a-SiO2–Al3W interface | ML-DFT (r2SCAN) (remark: a learned potential made the glass; this method failed a lab check) | effective work function 4.00 eV
amorphous SiO2/HfO2 with an oxide layer of 75% Ga and 25% Ti | ML-DFT (r2SCAN) (remark: a learned potential made the glass; this method failed a lab check; the HfO2 is largely crystalline) | threshold shift 0.108 V
interface between Ir(111) and Nb-terminated NbB2(0001) (aluminium diboride structure) | ML-r2SCAN+rVV10 (remark: this method failed a lab check) | work of separation 6.33 J/m²
melt-quenched amorphous Nb-O-N (N/(N+O) = 0.25) | ML-r2SCAN+rVV10 (remark: a learned potential made the glass) | Young's modulus 102 GPa